# Learned estimates of DFT results for real and hypothetical materials

ML-r²SCAN predicts that K2Sc5Fe4Sb4P2 (I4/mmm) has a ρ of 4.70 g/cm3.
ML-r²SCAN predicts that YPd4Ni (C2/m) has a R at λ = 550 nm of 55.1 %.
ML-r²SCAN predicts that MoRh2Cu (P4/mmm) has a dip reflectance of 62.5 %.
ML-r2SCAN+U gives Sm12CrNi15O38 (C2) (remark: 4f moments left out) a net magnetization of 0.070 μB/atom.
ML-r2SCAN+rVV10 predicts that Cs4TeS (P4/mmm) has a cohesive energy of 2.67 eV atom⁻¹.
ML-r2SCAN shifted to the HSE06 gap predicts that Cd3Sn2S7 (Pbam) has a birefringence at 589 nm of 0.088.
ML-r2SCAN+U predicts that Ba3CoO5 (I4/mcm) has a magnon bandwidth of 3.4 meV.
ML-r²SCAN predicts that Y20TiCd6Ir (R3m) has a stiffness matrix element C33 of 89 GPa.
ML-HSE06+SOC gives In0.125Al0.375Ga0.5N/Al0.8125Ga0.1875N on GaN(10−10) a predicted band gap Eg of Al0.8125Ga0.1875N of 4.29 eV.
ML-r2SCAN+rVV10 predicts that Y3SbTe (P4/ncc) has a formation energy with SOC of -1.17 eV atom⁻¹.
ML-r²SCAN gives La2GaPb7 (P4mm) an interband part of Im ε(ω) at a photon energy of 5 eV of 5.33.
ML-r2SCAN+rVV10 gives K4Y3ScSe8 (R-3m) a mn* parallel to the (001) plane of 0.61 m_e.